Estimated by a model fitted to DFT

P$\bar{6}$m2 MoC(10$\bar{1}$0)/Pnnm RuP$_{2}$(101) by ML-r²SCAN+rVV10 (remark: this method failed a lab check: work of separation) => work of separation 3.5 J/m²
I4/mcm W$_{5}$Si$_{3}$(100)/Fm$\bar{3}$m NbN(100) by ML-r²SCAN+rVV10 => work of separation 2.2 J/m²
P6$_{3}$/mmc Pt$_{2}$B(0001)/I4/mcm Ba$_{3}$SiO$_{5}$(110) by ML-r²SCAN+rVV10 (remark: this method failed a lab check: work of separation) => work of separation 1.4 J/m²
Pm$\bar{3}$m Ni$_{3}$Ge(100)/R$\bar{3}$m NaHF$_{2}$(01$\bar{1}$2) by ML-r²SCAN+rVV10 (remark: this method failed a lab check: work of separation) => work of separation 0.6 J/m²